Crystal	Symmetry	Case	Method	Remark	Result
Fm-3m Al (110) on I-42m Cu2CdSnTe4 (001)	-	-	ML-r²SCAN+rVV10 with HSE06 band edges	this method failed a lab check	Ec − EF at the interface 0.10 eV
CaRh2Ge2	#4	-	ML-DFT (r2SCAN)	-	formation enthalpy -0.81 eV per atom
Ca2NaBiS4	#42	Ba_Ca	ML-hybrid DFT (HSE06)	further charges may be stable	ε(+1/0) − Ev 0.01 eV
amorphous B43Fe28Si26Zr3 oxide	-	-	ML-r²SCAN+rVV10	a learned potential made the glass	formation energy E_f -2.60 eV per atom
BaZnSbF	#129	-	ML-DFT (r2SCAN)	-	B0 46.5 GPa
TiNbSe (001) surface	#129	-	ML-r²SCAN+rVV10	-	E_surf 0.26 J/m2
BaCaPd4GeAs3	#123	-	ML-DFT (r2SCAN)	-	B0 84 GPa
KPrCdZnS4 (11-20) surface	#156	-	an ML model of the study of adsorption in HSE06 (starting from r²SCAN's structures)	-	HSE06 adsorption energy of H2O -0.90 eV
K3Al2C6S6N3	#107	-	ML-DFT (r2SCAN)	-	εs 5.43
Cu3PtO6	#146	-	ML-DFT (r2SCAN)	-	formation enthalpy -0.60 eV per atom
V2Au3Ag4	C2/m	-	ML-DFT (r2SCAN)	-	ωp 2.83 eV
Ag2P3	#12	O_P, optimal growth conditions for forming the defect	ML-r²SCAN with HSE06 band edges	further charges may be stable	energy of defect formation with the Fermi level at the gap centre 1.97 eV